Machine-learning estimates, not calculations

ML-estimated HSE06 predicts that the nickel–copper complex (Ni(i)–Cu(Mg)) in MgO has a pairing energy (n-type limit, EF = Ec, positive means attraction) of 0.78 eV.
ML-estimated HSE06 gives the nickel–silicon complex (Ni(i)–Si(Sb)) in GaSb a pairing energy (n-type limit, EF = Ec, positive means attraction) of 0.2 eV.
estimated HSE06 gives S on Si's site next to interstitial Fe in diamond cubic Si (space group Fd-3m) a pairing energy ((S(Si)-Fe(i))^0 formed from S(Si)^0 + Fe(i)^0, positive means attraction) of 0.96 eV.
ML-estimated HSE06 gives the selenium–magnesium complex (Se(C)–Mg(Si)) in 4H-SiC a pairing energy (p-type limit, EF = Ev, positive means attraction) of 0.92 eV.
ML-HSE06 predicts that B on Ga's site next to Si on Ga's site in beta-Ga2O3 (space group C2/m) has a pairing energy (EF = Ev + Eg/2, positive means attraction) of 0.07 eV.
ML-HSE06 gives the bromine–arsenic complex (Br(O)–As(Be)) in wurtzite BeO (space group P63mc, hexagonal) a pairing energy ((As(Be)-Br(O))^+3 formed from As(Be)^+2 + Br(O)^+1, positive means attraction) of -1.32 eV.
estimated HSE06 gives the phosphorus–molybdenum complex (P(Al)–Mo(Al)) in theta-Al2O3 a pairing energy ((Mo(Al)-P(Al))^-1 formed from Mo(Al)^-1 + P(Al)^0, positive means attraction) of 0.97 eV.
estimated HSE06 gives the manganese–iodine complex (Mn(i)–I(N)) in beta-Si3N4 (space group P63/m, hexagonal) a pairing energy ((I(N)-Mn(i))^+3 formed from I(N)^+2 + Mn(i)^+1, positive means attraction) of -1.05 eV.
estimated HSE06 predicts that the lithium–zinc complex (Li(i)–Zn(Ga)) in GaP has a pairing energy (EF = Ev + Eg/2, positive means attraction) of 0.51 eV.
ML-estimated HSE06 predicts that the barium–silver complex (Ba(Si)–Ag(Si)) in zircon-type ZrSiO4 has a pairing energy ((Ag(Si)-Ba(Si))^-1 formed from Ag(Si)^-1 + Ba(Si)^0, positive means attraction) of 1.3 eV.
ML-predicted HSE06 predicts that the lithium–iron complex (Li(i)–Fe(i)) in diamond (C) has a pairing energy ((Fe(i)-Li(i))^+2 formed from Fe(i)^+1 + Li(i)^+1, positive means attraction) of -0.36 eV.
ML-predicted HSE06 predicts that the hydrogen–beryllium complex (H(i)–Be(i)) in monoclinic HfO2 (space group P21/c, monoclinic) has a pairing energy ((Be(i)-H(i))^-1 formed from Be(i)^0 + H(i)^-1, positive means attraction) of 0.37 eV.